Estimated by a model fitted to DFT

tetragonal Pd₄Se(001) covered by hexagonal BaAg₅(11-21) / ML-estimated r²SCAN+rVV10 / work of interfacial separation 2.9 J m⁻²
cubic calcium sulfide (100) covered by tetragonal Ca₄As₂O(001) / ML-estimated r²SCAN+rVV10 / work of interfacial separation 0.5 J m⁻²
Cmcm TaB(001) on I4/mcm Zr2Ni(110) / ML-estimated r²SCAN+rVV10 / work of interfacial separation 4.7 J m⁻²
rhombohedral strontium nitride bromide (10-14) covered by cubic iron(110) / ML-estimated r²SCAN+rVV10 (remark: this method failed a lab check: work of separation) / work of interfacial separation 0.9 J m⁻²
cubic barium selenide (100) covered by cubic sodium sulfide (110) / ML-estimated r²SCAN+rVV10 / work of interfacial separation 0.4 J m⁻²
cubic cesium hexachloroplumbate(IV) (111) covered by CsCl-type HoRh(111) / ML-estimated r²SCAN+rVV10 (remark: this method failed a lab check: work of separation) / work of interfacial separation 2 J m⁻²
tetragonal silver gallium selenide (101) covered by tetragonal Cu₂ZnSiTe₄(001) / ML-estimated r²SCAN+rVV10 / work of interfacial separation 0.5 J m⁻²
R-3m Ba2PCl(01-12) on R-3m RbSmS2(10-14) / ML-estimated r²SCAN+rVV10 / work of interfacial separation 0.6 J m⁻²